Output of a DFT surrogate (not simulated directly)

SrZnSe2 (P-4m2, no. 115), neutral Se-site vacancy, Se-rich regime by ML-r2SCAN => E_form 3.27 eV
Hf6O7 (P-1), neutral O vacancy, O-rich by ML-r2SCAN => E_form 5.72 eV